YLuSn6Ir6Au2 in P3m1, (0001) surface by ML-RPBE => RPBE-calculated adsorption energy E_ads for COOH -0.6 eV
Hg₆Bi₂PF₆ in Imm2 by ML-r2SCAN meta-GGA => B0 28 GPa